Estimated by a model fitted to DFT

θ-Al2O3 (space group C2/m), Nb on Al's site next to W on Al's site
functional: surrogate hybrid DFT (HSE06)
binding energy (positive if they attract) (Nb_Al(+2) + W_Al(+3) → Nb_Al–W_Al(+5)): -2.31 eV